Machine-learning estimates, not calculations

Compound, Method, Work of separation [J m-2]
P63/mmc WSe2(0001) on Pnma LaYO3(100), estimated r2SCAN+rVV10, 0.43